Estimates, from a fitted model

Columns: ML-estimated average volume per atom [Å³ per atom]; ML-estimated formation energy [eV/atom]; ML-estimated bulk modulus [gigapascals]; ML-estimated total thermal conductivity [W m⁻¹ K⁻¹]
FeRb$_{5}$O$_{4}$ | 22.1 -1.49 36.4 1.35
P6$_{3}$/mmc Zr$_{2}$N$_{2}$O | 12.34 -2.42 209 9.0
Zr3P2 | 18.34 -1.38 142 8.5
Ba2FeN2 | 21.9 -0.67 52 1.96
CuH2Sr2I3O2 | 22.9 -1.66 24.8 0.87
GdSeO$_{4}$ | 13.87 -2.29 99 3.93
P213 K2Mn2Se3O12 | 14.77 -1.45 38.3 1.65
P4/nmm CCaFHo | 16.66 -1.94 87 3.24
CdH$_{4}$C$_{4}$Se$_{4}$Cl$_{6}$ | 20.2 -0.20 11.1 1.19
NdSi6N9 | 11.43 -1.32 185 8.6
KAs$_{2}$H$_{4}$C$_{6}$Br$_{3}$O$_{3}$ | 16.75 -0.41 9.8 1.36
La$_{4}$Al$_{3}$YbO$_{12}$ | 12.03 -3.74 176 3.97
Pnnm Br$_{2}$C | 27.7 0.12 8.4 2.80
LaMgP$_{2}$Cu | 20.4 -1.04 70 2.70
Ni$_{6}$Mg$_{8}$P$_{7}$ | 14.92 -0.65 99 16.2
Se5F4OS2Cl2 | 22.1 -0.82 11.6 0.78